Estimates, from a fitted model

Table. ML-estimated band gap [eV].
Li1.96Ag0.04ZnC2O6 4.9
Cs3Zr2Br9 1.5
In0.168Ga0.832Sb0.8As0.2 0.58
RbZn3.68Cd0.32In5Te12 1.5
Ga2TeSe3Ag2 1.6
Sr3MgAs2O9 [P-3m1, #164] 5.2
Ba8Te4H2O 1.8
Sr4Ga5.6In2.4P15 1.5
GdMnSe2BrO6 3.8
Y0.01Ga0.99CuO2 2.5
Ag3MoO4Cl 2.9
TaLi1.8Cu1.2S4 [P-43m, #215] 2.9
Cs2Sn0.89In1.1I4.9 [Fm-3m, #225] 1.3
YCuSO 3.0
CeOSbSe1.25S0.75 0.65
NaBe1.96Cu0.04BO3F2 [C2, #5] 5.1
Rb2.85K0.15Li4B7O14 6.5
CaSc2Se4 1.8
Ba4AlSb0.75P0.25O8 4.0
LiPd2S4 1.1
Ti6Cu6H12O24 2.8
Ti0.9Gd0.1O2 3.2
Sr15Tb4Se3O18 3.6
SbSe0.95Te0.05Br 1.8
Ba3Sn0.2Ge0.8Sb2Se8 1.1
Ga3Ag3GeS8 2.6
MgK1.88Na0.12SiS4 4.1
Nd0.6La1.4O3 5.0
Cs2PbCl4F2 3.2
Ce2SeO2 2.3
Mn8.32Al0.68S8 2.8
Al1.96Ge0.04O3 8.0